Estimated by a model fitted to DFT

Formula	Space group	System	Method	Remark	Result
monoclinic HfO2	P21/c	substitutional Fe on the Hf sublattice paired with S replacing an O atom	surrogate HSE06	-	binding energy (Fermi level at mid-gap) 0.89 eV
4H-SiC	P63mc	Ga on Si's site next to Sn on C's site	ML-HSE06	shallow levels aren't counted	transition level above valence band (+2/+1) 0.03 eV
diamond cubic Si	-	vanadium at a substitutional site next to carbon at a substitutional site	ML-estimated HSE06	-	pair binding energy (isolated defects minus complex) for C_Si[0] + vanadium_Si[+1] → (C_Si-vanadium_Si)[+1] 0.07 eV
sapphire (Al2O3)	-	interstitial Na next to interstitial O	estimated HSE06	-	binding energy for E_F pinned at the valence band's top -0.23 eV